Estimates, from a fitted model

# ML-estimated band gap energy [electron-volts]; ML-estimated highest optical phonon frequency [meV]; ML-estimated enthalpy of formation [eV/atom]
Mo₀.₀₄Fe₁.₉₆O₃: 2.15, 81.4, -1.7
As₂B₂MnTe₂: 1.05, 91.5, -0.16
Ag₃K₂P₃S₇: 2.76, 69.4, -0.56
C₀.₁₇N₀.₈₃: 4.69, 344, 0.68
Al₀.₈₃V₀.₁₇O₂: 3.30, 118, -3.0
BaGa₂Se₆Si: 2.82, 55.4, -1.1
Li₇N₄Ta: 3.24, 102, -0.9
CuBaSNCl₀.₀₃₂I₀.₀₀₈: 1.29, 105, -0.9
Ge0.97Sn0.03O2: 4.59, 114, -1.9
Ca2NiO2F2: 4.21, 77.9, -3.1
As₄Ba₃Er₂S₁₆: 2.47, 56.3, -1.2
cubic Ba₆S₈Zr [Fm3̄m]: 2.77, 38.6, -2.3
Ba₂FeIO₃: 2.11, 74.2, -2.5
Rb₂Cs₀.₀₁K₀.₉₉TmCl₆: 6.77, 35.8, -2.5
TlBiP1.4Mn0.6S6: 1.54, 66.5, -0.49
In2Ga4O9: 3.86, 90.8, -2.1